Surrogate-model predictions

Task: estimate the ML-HSE06 result for the nearest-neighbour configuration of the S-on-C substitution and one Be atom in place of a host Si atom in 3C-SiC (remark: shallow levels aren't counted).
Answer: transition level above valence band (+1/0) 0.15 eV

Q: What does ML-HSE06 give for the first-neighbour pair formed by the Mo_Ga substitutional defect and the Cu-on-Ga substitution in β-Ga2O3 (remark: shallow levels aren't counted)?
A: The transition level above valence band (+1/0) is 2.26 eV.